Approximate values from a learned model for real and hypothetical materials (not simulated directly)

Crystal & Space group & System & Method & Remark & Result \\
\hline
MoNi/amorphous HfSiO₄ gate stack & - & - & ML-r²SCAN & a learned potential made the glass & unrelaxed work of separation 1.29 J/m² \\
C₈Ti₁₅MoO₄₀ & Cm & - & ML-r2SCANh & - & energy of formation -2.57 eV/atom \\
glassy 88.3SiO₂·5.6B₂O₃·4.5Al₂O₃·1.7La₂O₃ & - & - & ML-r2SCAN+rVV10 & a learned potential made the glass & formation energy -2.97 eV/atom \\
RuTe2 & Pa-3 & - & ML-r²SCAN & - & electronic permittivity by r2SCAN 17.9 \\
K₂Sc₂HfTe₆(001) surface & C2/m & - & ML-r2SCAN+rVV10 & - & ionization energy 2.10 eV \\
Mg3Cu6In & P21/m & (010) surface & ML-r²SCAN & - & work function 4.22 eV \\
BaZnF₄(010) on a CuInS₂(110) substrate & - & - & ML-r2SCAN+rVV10 with HSE06 band edges & - & valence offset (film less substrate) -4.29 eV \\
β-Al0.75Ga1.25O3/β-Al0.75In0.25GaO3 on β-Al0.25In0.25Ga1.5O3(010) & - & - & an ML model of a dielectric-dependent hybrid + SOC & this method failed a lab check & electron barrier from the first layer into the second -0.22 eV \\
Sc11W12MoO48 & P2/m & - & ML-r2SCAN+U & - & shear modulus 101 GPa \\
Au6SeS2 & Pm & - & ML-r²SCAN & - & static permittivity 11.4 \\
Li3CrF6 & P21/c & at 300 K & ML-r2SCAN+U & - & isotopically pure lattice thermal conductivity 2.15 W/(m K) \\
Li₃RhH₄ & Cmcm & - & ML-r²SCAN & - & hole mass 0.35 m_e \\